crystal & symmetry & method & predicted minimum direct band gap [eV] \\
\hline
Ba₂Sr₂MgCdAs₄ & P-6 & ML-HSE06 & 1.29 \\
Na₃KF₇ & Cm & ML-HSE06 & 3.27 \\
Rb₃Y₂ScO₆ & C2/m & ML-HSE06 & 5.26 \\
Ba₂Ag₂AsN & P-6m2 & ML-r2SCAN+rVV10 & 0.43 \\
alpha-Cu₇PSe₆ & - & ML-r2SCAN & 0.44 \\
CuZrTaO₅ & P2₁/c & ML-r2SCAN+rVV10 & 1.73 \\
C₉H₇BrNiN₃O₂ & P-1 & ML-HSE06 & 3.03 \\
CaPtMoO₆ & P-1 & ML-r2SCAN & 1.55 \\
LaTaNbO₅ & Pca2₁ & ML-r2SCAN+rVV10 & 0.76 \\
VSb₃(PO₄)₄ & Pm & ML-r2SCAN+U & 1.62 \\
Cs₃NaSb₁₂Pb₄ & Fmmm & ML-HSE06 & 0.80 \\
LuYB₂O₆ & C2/m & ML-r2SCAN0 & 8.22 \\
MgWMo₂Se₆ & Imm2 & ML-r2SCAN+rVV10 & 1.25 \\
CsTlCaBr₆ & P-3m1 & ML-HSE06 & 2.84 \\
Sb₄O₇ & P-1 & ML-r2SCAN+rVV10 & 2.98 \\
Ba₂YWO₆ & C2/m & ML-HSE06 & 1.29 \\
p-dichlorobenzene (C₆H₄Cl₂) & P2₁/c & ML-HSE06 & 4.97 \\
C₄H₂NaN₅O₆ & P2₁/c & ML-r2SCAN+rVV10 & 2.05 \\
Ca₂PaVO₆ & Cmc2₁ & ML-HSEsol & 2.71 \\
Ca₃TiBe₄ZnTeO₁₁ & R-3c & ML-HSE06 & 2.19 \\
Al₇As₃Te₆ & F222 & ML-HSE06 & 1.49 \\
Al₂SiO₅ & Pnma & ML-r2SCAN & 5.94 \\
K6Ca4Mg3PbF24 & P21/c & ML-r2SCAN & 3.88 \\
Rb4Mo3AsBr6O3 & P21 & ML-HSE06 & 1.83 \\